ML-r2SCAN with HSE06 band edges gives the AlAs(110)–ScRh interface (remark: this method failed a lab check) an electron barrier of 0.7 eV. ML-r2SCAN with HSE06 band edges gives the InAs(110)–IrTe₂ interface (remark: this method failed a lab check) an electron barrier of -0.3 eV. ML-r2SCAN with HSE06 band edges predicts that the BP(110)–Au₅Sn interface (remark: this method failed a lab check) has an electron barrier of 1.3 eV. ML-r2SCAN with HSE06 band edges predicts that the ZnO(0001̄)–HfC interface (remark: this method failed a lab check) has an electron barrier of 0.1 eV. ML-r2SCAN with HSE06 band edges gives the c-BN(110)–YB₂ interface (remark: this method failed a lab check) an electron barrier of 2.5 eV. ML-r2SCAN with HSE06 band edges predicts that the GaN(101̄0)–CaMg₂ interface (remark: this method failed a lab check) has an electron barrier of 1.1 eV. ML-r2SCAN with HSE06 band edges predicts that the SiGe(110)–Hf₅Si₃ interface (remark: this method failed a lab check) has an electron barrier of 0.6 eV. ML-r2SCAN with HSE06 band edges gives HfAl3 on InAlAs2(001) (remark: this method failed a lab check) an electron barrier of 0.4 eV. ML-r2SCAN with HSE06 band edges predicts that the 3C-SiC(100)–Ta interface (remark: this method failed a lab check) has an electron barrier of 0.3 eV. ML-r2SCAN with HSE06 band edges predicts that Er5Si3 on GaN(0001) (remark: this method failed a lab check; 4f levels left out) has an electron barrier of 0.5 eV. ML-r2SCAN with HSE06 band edges gives the AlGaN₂(101̄0)–YCu₂ interface (remark: this method failed a lab check) an electron barrier of 2.0 eV. ML-r2SCAN with HSE06 band edges predicts that the ZnO(0001̄)–MoPt₂Si₃ interface (remark: this method failed a lab check) has an electron barrier of 0.2 eV. ML-r2SCAN with HSE06 band edges gives the 6H-SiC(0001̄)–WB₂ interface (remark: this method failed a lab check) an electron barrier of 0.4 eV. ML-r2SCAN with HSE06 band edges gives the Si(100)–NbGa₃ interface (remark: this method failed a lab check) an electron barrier of 0.4 eV. ML-r2SCAN with HSE06 band edges predicts that the SiGe(110)–NbIr₃ interface (remark: this method failed a lab check) has an electron barrier of 0.7 eV. ML-r2SCAN with HSE06 band edges gives NbIr on O-terminated diamond(111) (remark: this method failed a lab check) an electron barrier of 3.8 eV.